A fitted model's guesses (not calculations).

KMgF$_{3}$(110)/CaF$_{2}$(110) by ML-r2SCAN+rVV10 (remark: this method failed a lab check) → interfacial work of separation 0.8 J/m^2